Machine-learning estimates, not calculations

Within estimated HSE06 hybrid DFT, Hf migration by the interstitial mechanism in SiC (F-43m) (3C, charge +1) is found to have a migration barrier of 1.83 eV. Al on Zr's site next to Na on Zr's site in monoclinic ZrO2 (P21/c) was studied in estimated HSE06 hybrid DFT (remark: shallow levels aren't counted), where its (2-/4-) transition level above the valence band equals 2.17 eV.